Estimates, from a fitted model

Columns: ML-estimated elastic constant c12 [GPa]; ML-estimated total thermal conductivity [W m⁻¹ K⁻¹]
CrCoPd: 130 25.1
Ti₂O (dititanium oxide): 110 27.6
LuBr₃ (lutetium bromide): 10 1.48
H₂IrBr₅: 13 1.30
LuMn₂CB₂: 100 12.2
Mn₃Co₂Si₃O₁₂: 100 3.01
CeRhPb₅: 43 14.8
MgAs₂: 33 3.98
BaZnNi₂: 45 16.7
KLiSeO₄: 23 1.61
Mo3Sb6.1Te0.9: 75 3.66
CuPt₃: 220 60
KCdH3: 16 2.22
B₂ReSe₅: 23 6.3
Zr₀.₉Ce₀.₁ (P6₃/mmc): 60 9.3
CdZn₂: 41 95
Cs₁₀Hg₃Cl₁₆: 8 0.411
Re₀.₈₁Fe₀.₁₉: 250 26.5
Y2SnRu: 58 14.7
F (fluorine): 3.6 2.33
Ag0.97Au0.03 (Fm-3m): 90 359
Be0.8Cu0.2O: 110 22.4
LaZnNi₂: 74 19.3
CrCl4O: 6.7 1.27